# Estimates from a network trained on simulations for real and hypothetical materials

When orthorhombic ordered LaCaGe0.5Si0.5 (space group Pmc21) is calculated with ML-r2SCAN, the heat of formation is -0.63 eV per atom.

We ran ML-r2SCAN on orthorhombic TaNb2C2 (space group Amm2) and found that its G is 150 GPa.

We ran ML-r2SCAN+rVV10 with HSE06 band edges on hexagonal InN (11-20) on top of cubic KMgF3 (110) and found that its hole barrier from InN into KMgF3 is 4.58 eV.

When the In0.8125Ga0.1875As0.875P0.125/In0.4375Ga0.5625As0.5625P0.4375 interface (substrate: InP(001)) is calculated with ML-HSE06 + spin-orbit coupling (remark: this method failed a lab check), the electron barrier from In0.8125Ga0.1875As0.875P0.125 into In0.4375Ga0.5625As0.5625P0.4375 is 0.31 eV.

When monoclinic C2H3K2O5P(1 0 1) (space group P21/c) is calculated with ML-r2SCAN, the surface formation energy is 0.29 J/m².

When a film of tetragonal MgSb2O6 (001) on tetragonal MgGeP2 (110) is calculated with ML-r2SCAN+rVV10 (remark: this method failed a lab check), the interface separation energy is 2.30 J/m².

When orthorhombic CaSO4 (010) on top of rhombohedral RbSmO2 (0001) is calculated with ML-r2SCAN+rVV10 with HSE06 band edges (remark: 4f levels left out), the hole barrier from CaSO4 into RbSmO2 is -6.09 eV.

When orthorhombic Rb2Li3GaO4 (space group Pnnm) (evaluated at temperature T = 300 K) is calculated with ML-r2SCAN+U, the isotopically pure lattice thermal conductivity is 1.92 W/mK.